| compound | symmetry | method | remark | minimum lattice thermal conductivity [W/mK] |
|---|---|---|---|---|
| TbAlSiSn<sub>2</sub>Pd<sub>2</sub> | Pnma | ML-r2SCAN | probably metallic, and in good metals electrons carry most of the heat | 0.67 |